* Ta impurity in Ni at T = 600 K: ML-r2SCAN Gibbs free energy of grain boundary segregation -0.51 eV
* Mg impurity in Cu at T = 700 K: ML-r2SCAN Gibbs free energy of grain boundary segregation -0.45 eV
* I in Ag at 700 K: ML-r2SCAN Gibbs free energy of grain boundary segregation -0.61 eV
* Zr impurity in Ti at T = 750 K: ML-r2SCAN Gibbs free energy of grain boundary segregation -0.16 eV
* Ti impurity in Mo at T = 700 K: ML-r2SCAN Gibbs free energy of grain boundary segregation -0.10 eV
* C impurity in Pt at T = 550 K: ML-r2SCAN Gibbs free energy of grain boundary segregation -0.36 eV
* Y impurity in Co at T = 400 K: ML-r2SCAN Gibbs free energy of grain boundary segregation -1.52 eV
* Ta impurity in Al at T = 800 K: ML-r2SCAN Gibbs free energy of grain boundary segregation -0.31 eV
* In impurity in Pt at T = 450 K: ML-r2SCAN Gibbs free energy of grain boundary segregation -0.20 eV
* Mg in Ni at 500 K: ML-r2SCAN Gibbs free energy of grain boundary segregation -0.58 eV
* Ba in Ir at 450 K: ML-r2SCAN Gibbs free energy of grain boundary segregation -2.68 eV
* Os in W at 800 K: ML-r2SCAN Gibbs free energy of grain boundary segregation -1.20 eV